Estimates for ideal, clean interfaces

1. CaAg(001) on zinc-blende BN(100): estimated r2SCAN+rVV10 (remark: this method failed a lab check: work of separation) interface separation energy 2.2 J/m^2
2. LuIr2(100) on body-centered cubic W(110): estimated r2SCAN+rVV10 interface separation energy 4.91 J/m^2
3. Pt(100) on SnSb2Te4(0001): estimated r2SCAN+rVV10 (remark: this method failed a lab check: work of separation) interface separation energy 2.03 J/m^2
4. monoclinic HfO2(10-1) on SrWO4(101): estimated r2SCAN+rVV10 interface separation energy 0.97 J/m^2
5. P213 PtAl(110) on Fm-3m Au(110): estimated r2SCAN+rVV10 interface separation energy 2.96 J/m^2
6. Pt2Si(112) on IrO2(110): estimated r2SCAN+rVV10 interface separation energy 2.07 J/m^2
7. R-3m TlBiTe2(10-14) on F-43m GaSb(110): estimated r2SCAN+rVV10 interface separation energy 0.64 J/m^2
8. hexagonal NbN(10-10) on TaO2(110): estimated r2SCAN+rVV10 interface separation energy 0.77 J/m^2
9. Te(10-10) on MgF2(100): estimated r2SCAN+rVV10 interface separation energy 0.27 J/m^2
10. TaSb2(20-1) on PrMg2(110): estimated r2SCAN+rVV10 interface separation energy 2.1 J/m^2
11. WB(001) on NdHg(100): estimated r2SCAN+rVV10 interface separation energy 3.23 J/m^2
12. Tl(0001) on TaN-ended Ta2N(−12−11) (ε-Fe2N structure): estimated r2SCAN+rVV10 (remark: this method has passed no lab check, and failed one on pairs that react) work of interfacial separation per unit area 1.67 J/m^2
13. Al(111) on Mo3Te4(01-12): estimated r2SCAN+rVV10 interface separation energy 0.68 J/m^2
14. VH2(110) on Hf(0001): estimated r2SCAN+rVV10 interface separation energy 3.55 J/m^2
15. cubic C(111) on SnO2(101): estimated r2SCAN+rVV10 interface separation energy 4.3 J/m^2
16. YZn(100) on NaLuS2(10-14): estimated r2SCAN+rVV10 (remark: this method failed a lab check: work of separation) interface separation energy 1.12 J/m^2
17. Ir(111) on FeAl6(111): estimated r2SCAN+rVV10 interface separation energy 4.96 J/m^2
18. R-3m Pt3Te4(0001) on R-3m Al4C3(0001): estimated r2SCAN+rVV10 (remark: this method failed a lab check: work of separation) interface separation energy 0.49 J/m^2
19. P63/mmc Sc2O2S(0001) on P-3m1 SnS2(0001): estimated r2SCAN+rVV10 interface separation energy 0.49 J/m^2
20. CoGe(001) on SrNbO3(101): estimated r2SCAN+rVV10 interface separation energy 2.87 J/m^2
21. interface between Ag(001) and CaMoO4(001): estimated r2SCAN+rVV10 (remark: this method failed a lab check: a work of adhesion's change between two substrates) work of interfacial separation per unit area 0.54 J/m^2
22. CoB(001) on Sc5Si3(0001): estimated r2SCAN+rVV10 interface separation energy 3.7 J/m^2
23. I-42d ZnGeP2(101) on Cmcm Gd3NbO7(111): estimated r2SCAN+rVV10 interface separation energy 1.16 J/m^2
24. Ta(110) on SnSe(010) (Cmcm): estimated r2SCAN+rVV10 (remark: this method failed a lab check: work of separation) interface separation energy 2.82 J/m^2
25. P2/c ZnWO4(110) on P63/mmc Mg3BN3(10-12): estimated r2SCAN+rVV10 interface separation energy 1.77 J/m^2
26. Fm-3m Pb(111) on Pbcn Rh2S3(100): estimated r2SCAN+rVV10 (remark: this method failed a lab check: work of separation) interface separation energy 1.31 J/m^2
27. hexagonal YSi2(10-10) on Rb3AuO(110): estimated r2SCAN+rVV10 (remark: this method failed a lab check: work of separation) interface separation energy 0.37 J/m^2
28. interface between Hf(0001) and C49-structured TiSi2(001): estimated r2SCAN+rVV10 (remark: this method has passed no lab check, and failed one on pairs that react) work of interfacial separation per unit area 4.07 J/m^2
29. Fm-3m Co(110) on F-43m InAs(110): estimated r2SCAN+rVV10 (remark: this method failed a lab check: work of separation) interface separation energy 2.38 J/m^2
30. TiRe(100) on LaCuO3(11-20): estimated r2SCAN+rVV10 interface separation energy 5.71 J/m^2
31. Fm-3m HfC(100) on Pnma TiSi(001): estimated r2SCAN+rVV10 interface separation energy 2.42 J/m^2
32. V(110) on NaBr(100): estimated r2SCAN+rVV10 (remark: this method failed a lab check: work of separation) interface separation energy 0.51 J/m^2